Estimates for ideal, clean interfaces

## LaPd3(100)/Ni3B(010) stack
ML-estimated r2SCAN+rVV10 results
separation work: 3.44 J/m2

## Ti(10-11)/Ti2N(110) stack
ML-estimated r2SCAN+rVV10 results
separation work: 4.33 J/m2

## Cu2ZnSiTe4(110)/CsAu(110) stack
ML-estimated r2SCAN+rVV10 results
separation work: 0.67 J/m2

## NbSb2(10-1)/Nd(0001) stack
ML-estimated r2SCAN+rVV10 results
separation work: 2.1 J/m2

## P63cm GdInO3(10-10) on Fm-3m LiF(100)
ML-estimated r2SCAN+rVV10 results
separation work: 0.9 J/m2

## Ba(110)/O-terminated PdCoO2(0001) interface
ML-estimated r2SCAN+rVV10 results
remark: this method has passed no lab check, and failed one on pairs that react
ideal work of separation (W_sep): 4.37 J/m2

## NbAs(001)/CuSe2(101) stack
ML-estimated r2SCAN+rVV10 results
separation work: 3.69 J/m2

## I4/mmm BaO2(001) on I-42d CuInS2(110)
ML-estimated r2SCAN+rVV10 results
separation work: 0.57 J/m2

## SnSe(100) [Pnma]/PrBr3(10-10) stack
ML-estimated r2SCAN+rVV10 results
separation work: 0.25 J/m2

## ZnSe(110)/YSF(10-10) stack
ML-estimated r2SCAN+rVV10 results
separation work: 0.64 J/m2

## Fm-3m Ni(111) on R-3m Pt2Te3(0001)
ML-estimated r2SCAN+rVV10 results
separation work: 1.84 J/m2

## P42/mnm CoGa3(001) on P-3m1 Ag2F(01-11)
ML-estimated r2SCAN+rVV10 results
separation work: 1.86 J/m2